Surrogate-model predictions

Task: estimate the ML-estimated HSE06 result for one Cd atom in place of a host Zr atom directly beside Zn at a site normally held by Zr in m-ZrO2 (remark: shallow levels aren't counted).
Answer: +2/+1 level relative to the VBM 0.15 eV

Task: estimate the ML-predicted HSE06 result for the As_Ti-Ga_O pair in rutile TiO2 [P42/mnm] (remark: shallow levels aren't counted).
Answer: position of the +6/+4 level above the VBM 1.59 eV

Task: estimate the ML-estimated HSE06 result for a nearest-neighbor pair of a Be atom at an interstitial site and a F atom occupying an O site in α-quartz SiO2 (remark: shallow levels aren't counted).
Answer: +1/-1 thermodynamic level below the CBM 1.23 eV

Q: What does surrogate HSE06 give for Mg on Ga's site next to interstitial C in β-Ga2O3?
A: The fixed-charge binding energy (q = -1) is 0.31 eV.

Q: What does ML-predicted HSE06 give for Y substituting for Ga adjacent to Re substituting for In in InGaZnO4 [P2/m] (an ordered alloy)?
A: The binding energy (positive if they attract) (Re_In(+1) + Y_Ga(0) → Re_In–Y_Ga(+1)) is 0.18 eV.

Q: What does ML-predicted HSE06 give for the 1NN complex of Si occupying one Mo site with the As_Mo substitutional defect in bulk 2H-MoS2?
A: The binding energy with the Fermi level at the valence band's top is 0.34 eV.

Task: estimate the surrogate HSE06 result for interstitial Be paired with one Se atom in place of a host Si atom at nearest-neighbour distance in diamond cubic Si [Fd-3m].
Answer: binding energy for Se_Si(+2) + Be_i(0) → Se_Si–Be_i(+2) 0.82 eV

Q: What does surrogate HSE06 give for the nearest-neighbour pair of W substituting for Al and Fe occupying one Al site in α-Al2O3 [R-3c]?
A: The energy gain upon Fe_Al(0) + W_Al(+2) → Fe_Al–W_Al(+2) is 0.28 eV.

Task: estimate the ML-predicted HSE06 result for P substituting for Hf next to a Cu interstitial in monoclinic HfO2 [P21/c].
Answer: binding energy with the Fermi level at the conduction band's bottom 0.89 eV

Q: What does ML-estimated HSE06 give for one Li atom in place of a host Ga atom in the first coordination shell of N at an interstitial site in wurtzite GaN [P63mc] (remark: shallow levels aren't counted)?
A: The transition level above valence band (0/-1) is 1.58 eV.

Task: estimate the ML-HSE06 result for a Zn_C substitution beside a magnesium atom occupying a carbon site in diamond.
Answer: association energy for Mg_C(0) + Zn_C(0) → Mg_C–Zn_C(0) 6.73 eV

Q: What does surrogate r2SCAN give for vacancy-assisted Ta on N sites (with V_N) in rock-salt TiN?
A: The diffusion barrier is 3.74 eV.

Task: estimate the ML-predicted HSE06 result for a vacancy on the Si sublattice and the Be_i defect on neighbouring sites in beta-Si3N4 (remark: shallow levels aren't counted).
Answer: transition level above valence band (0/-1) 2.29 eV

Task: estimate the estimated HSE06 result for F at a site normally held by Sb and one O atom in place of a host Sb atom on neighbouring sites in zinc-blende GaSb.
Answer: charge-conserving binding energy for F_Sb(0) + O_Sb(+1) → F_Sb–O_Sb(+1) 0.96 eV

Q: What does estimated HSE06 give for Sn on the C sublattice with the S_C substitutional defect as its nearest neighbour in 4H-SiC (remark: shallow levels aren't counted)?
A: The ε(+2/+1) referenced to the valence band edge is 2.57 eV.

Task: estimate the ML-predicted HSE06 result for the Cl_As-Nb_Ga pair in ZB GaAs.
Answer: binding energy (positive if they attract) (Cl_As(+2) + Nb_Ga(0) → Cl_As–Nb_Ga(+2)) 0.62 eV